Estimated by a model fitted to DFT

ML-estimated r²SCAN+rVV10 run on SrHg(100)/iridium(100) finished: work of separation = 3.41 J/m²
ML-estimated r²SCAN+rVV10 run on monoclinic molybdenum dioxide (010)/TbMg(110) finished: work of separation = 3.36 J/m²
ML-estimated r²SCAN+rVV10 run on Cu₃Au(111) on top of ditantalum silicide (112) (remark: this method has passed no lab check, and failed one on pairs that react) finished: work of separation = 3.24 J/m²
ML-estimated r²SCAN+rVV10 run on rubidium sulfide (110)/scandium(III) sulfide (001) finished: work of separation = 0.78 J/m²
ML-estimated r²SCAN+rVV10 run on ScPd₃(100)/zirconium ditelluride (0001) finished: work of separation = 1.64 J/m²
ML-estimated r²SCAN+rVV10 run on Fm-3m Co(100) on P-3m1 Co2AlSi2(01-11) finished: work of separation = 3.57 J/m²
ML-estimated r²SCAN+rVV10 run on CaGeN₂(100)/cubic carbon(111) finished: work of separation = 4.14 J/m²
ML-estimated r²SCAN+rVV10 run on neodymium oxychloride (001)/ruthenium monosilicide (100) finished: work of separation = 0.6 J/m²
ML-estimated r²SCAN+rVV10 run on Nb₅B₆(010)/niobium arsenide (101) finished: work of separation = 3.68 J/m²
ML-estimated r²SCAN+rVV10 run on tantalum(110)/dititanium nitride (110) finished: work of separation = 3.75 J/m²
ML-estimated r²SCAN+rVV10 run on copper(II) sulfide (0001)/LaCu₂(101̄0) finished: work of separation = 3.54 J/m²
ML-estimated r²SCAN+rVV10 run on SrSn(010)/SrCaSi(100) (remark: this method failed a lab check: work of separation) finished: work of separation = 0.94 J/m²
ML-estimated r²SCAN+rVV10 run on gallium arsenide (111)B/hexagonal zinc sulfide (0001)B finished: work of separation = 0.49 J/m²
ML-estimated r²SCAN+rVV10 run on lanthanum monoselenide (100)/lead selenide (100) (remark: this method failed a lab check: work of separation) finished: work of separation = 1.13 J/m²
ML-estimated r²SCAN+rVV10 run on Amm2 KNbO3(010) on Pnma LaScO3(001) finished: work of separation = 2.68 J/m²
ML-estimated r²SCAN+rVV10 run on yttrium phosphide (100)/lead selenide (100) (remark: this method failed a lab check: work of separation) finished: work of separation = 0.56 J/m²
ML-estimated r²SCAN+rVV10 run on tantalum nitride (101̄1) (P6̄2m)/zirconium nitride (100) finished: work of separation = 2.31 J/m²
ML-estimated r²SCAN+rVV10 run on Ba₃SnO(100)/yttrium chromite (001) (remark: this method failed a lab check: work of separation) finished: work of separation = 1.55 J/m²
ML-estimated r²SCAN+rVV10 run on PtTe(0001)/Zn₃Mo₂O₉(001) (remark: this method failed a lab check: work of separation) finished: work of separation = 0.3 J/m²
ML-estimated r²SCAN+rVV10 run on CoAl(110) on SrMoO3(110) (cubic perovskite structure) (remark: this method has passed no lab check, and failed one on pairs that react) finished: work of separation = 1.92 J/m²
ML-estimated r²SCAN+rVV10 run on boron phosphide (110)/silver thiophosphate (100) finished: work of separation = 0.66 J/m²
ML-estimated r²SCAN+rVV10 run on dysprosium dihydride (110)/rhombohedral gallium oxide (011̄2) (remark: this method failed a lab check: work of separation) finished: work of separation = 2.05 J/m²
ML-estimated r²SCAN+rVV10 run on potassium arsenide (0001)/manganese phosphorus trisulfide (001) finished: work of separation = 0.5 J/m²
ML-estimated r²SCAN+rVV10 run on tantalum monoboride (001)/PdCu₃(110) finished: work of separation = 4.42 J/m²